Surrogate-model predictions

{"compound": "Rb2S(110) with a SrCl2(110) overlayer", "method": "ML-estimated r2SCAN+rVV10", "interface separation energy [J m⁻²]": 0.46}
{"compound": "LaZn(100) with a W2C(111) overlayer", "method": "ML-estimated r2SCAN+rVV10", "interface separation energy [J m⁻²]": 3.36}
{"compound": "ZnIn2Se4(100) with a NbIr(110) overlayer", "method": "ML-estimated r2SCAN+rVV10", "remark": "this method failed a lab check: work of separation", "interface separation energy [J m⁻²]": 1.98}
{"compound": "P-62m Pt2Ge(10-10) on P3121 GeO2(10-11)", "method": "ML-estimated r2SCAN+rVV10", "remark": "this method failed a lab check: work of separation", "interface separation energy [J m⁻²]": 1.6}
{"compound": "R-3m NaHoS2(10-14) on I41/a BaWO4(001)", "method": "ML-estimated r2SCAN+rVV10", "interface separation energy [J m⁻²]": 0.78}
{"compound": "SmSF(001) with an YNiBi(110) overlayer", "method": "ML-estimated r2SCAN+rVV10", "interface separation energy [J m⁻²]": 1.24}
{"compound": "TiO2(101) (I41/amd) with a CaTiO3(100) overlayer", "method": "ML-estimated r2SCAN+rVV10", "interface separation energy [J m⁻²]": 1.36}
{"compound": "Pt6Si5(001) with a NbRu(101) overlayer", "method": "ML-estimated r2SCAN+rVV10", "interface separation energy [J m⁻²]": 4.16}
{"compound": "Ir3Si(001) with a Cr5B3(001) overlayer", "method": "ML-estimated r2SCAN+rVV10", "interface separation energy [J m⁻²]": 6.81}
{"compound": "Y3Ge5(011) with a Zr3AlN(001) overlayer", "method": "ML-estimated r2SCAN+rVV10", "interface separation energy [J m⁻²]": 2.5}
{"compound": "Pnma NiGe(001) on Fm-3m Th(110)", "method": "ML-estimated r2SCAN+rVV10", "interface separation energy [J m⁻²]": 3}
{"compound": "K2Te(111) with a FeAs2(010) overlayer", "method": "ML-estimated r2SCAN+rVV10", "interface separation energy [J m⁻²]": 0.33}